These calculated values have been blurred a little, so none is exact.

Modelling WSe2(0001) (P63/mmc) on top of YTaO4(001) (P2/c) with approximate r²SCAN+rVV10 with HSE06 band edges, one finds that the valence offset (film less substrate) is 3.81 eV.
For CdS(110) (F-43m) on top of ScAl3N4(010) (Cm) [wurtzite (11-20)], approximate r²SCAN+rVV10 with HSE06 band edges gives the valence offset (film less substrate) as about 0.56 eV.
For a system consisting of KAs(010) (P212121) on top of InP(110) (F-43m), the approximate r²SCAN+rVV10 with HSE06 band edges valence offset (film less substrate) is about 0.96 eV.
The valence offset (film less substrate) that approximate r²SCAN+rVV10 with HSE06 band edges assigns to CaPtF6(12-32) (R-3) on top of PtO2(010) (Pnnm) is -1.86 eV.
At the approximate r²SCAN+rVV10 with HSE06 band edges level, the valence offset (film less substrate) for P-6m2 InSe(0001) on Fm-3m CaF2(111) is 4.0 eV.
In the case of I4mm BaSrTi2O6(110) [perovskite (100)] on Fm-3m CaS(100), the valence offset (film less substrate) from approximate r²SCAN+rVV10 with HSE06 band edges is -1.7 eV.
When Bi2Se3(0001) (R-3m) on top of Ba2HfS4(001) (I4/mmm) is treated with approximate r²SCAN+rVV10 with HSE06 band edges, the valence offset (film less substrate) is -0.45 eV.
The approximate r²SCAN+rVV10 with HSE06 band edges prediction for the valence offset (film less substrate) of Pbcn Rh2S3(100) on Pnma YCuS2(100) is 0.52 eV.
The valence offset (film less substrate) that approximate r²SCAN+rVV10 with HSE06 band edges assigns to C2/m Sc2Si2O7(110) on Fd-3m C(111) is -3.65 eV.
Result for F-43m NbFeSb(110) on P63/m Si3N4(11-20), approximate r²SCAN+rVV10 with HSE06 band edges level, valence offset (film less substrate): 1.9 eV.
The short answer is that the approximate r²SCAN+rVV10 with HSE06 band edges valence offset (film less substrate) for LaAsTe(001) (Pnma) on top of Sb2Se3(101) (Pnma) is about 0.7 eV.
The approximate r²SCAN+rVV10 with HSE06 band edges prediction for the valence offset (film less substrate) of Na3As(0001) (P63/mmc) on top of Ba2Bi2O5(10-1) (P21/c) is about 2.23 eV.
